Sc5Mn5Cu3Ge5 (P4/mmm) by ML-r2SCAN => saturation magnetic polarisation J_s 0.008 T
LaYRu8 (I4/m, #87) by ML-r2SCAN => saturation magnetic polarisation J_s 0.065 T
NbVO4 (C2/m, #12) by ML-r²SCAN+rVV10 => saturation magnetic polarisation J_s 0.000 T
CrNbO4 (Cmcm, #63) by ML-r²SCAN+U => saturation magnetic polarisation J_s 0.000 T
Cs3NaPu2Te6 (C2/m) by ML-r²SCAN+rVV10 => saturation magnetic polarisation J_s 0.147 T
KCo2HfN2 (P42/mcm) by ML-r2SCAN => saturation magnetic polarisation J_s 0.048 T
CoFeAl (P63/mmc, #194) by ML-r2SCAN => saturation magnetic polarisation J_s 1.252 T
FePd2Sb2 (P-6m2, #187) by ML-r2SCAN => saturation magnetic polarisation J_s 0.002 T